ML-r2SCAN+rVV10 gives Cs9Sn6H2Br15Cl4 in P-1, no. 2 a hole mass of 0.78 m_e.
ML-r2SCAN+rVV10 gives the (110) ZnGaAsS surface in Pmm2, no. 25 an ionization potential of 5.54 eV.
ML-r2SCAN with HSE06's shift predicts that amorphous Si63P23Al14 oxide (remark: a learned potential made the glass; this method failed a lab check) has a predicted Tauc gap of 7.52 eV.
ML-r²SCAN predicts that ScPd6Zn5 in Cmmm, no. 65 has a plasma frequency of 4.95 eV.
ML-r2SCAN+rVV10 gives amorphous Al41Si38La21 oxynitride with 50% N (remark: a learned potential made the glass) a Young's modulus of 139 GPa.
ML-HSE06 + spin-orbit coupling predicts that the interface of InGaAs (In fraction 0.875) with AlGaAs (Al fraction 0.875), pseudomorphic on In0.25Al0.75As(001) (remark: this method failed a lab check) has a hole barrier from the first layer into the second of 0.61 eV.
ML-r²SCAN gives the (112) surface of Sr2Zn4BiGe3 in P-4m2 a work function of 3.75 eV.
ML-r2SCAN+U gives BiNiVO5 in P-1 a hole mass of 3.7 m_e.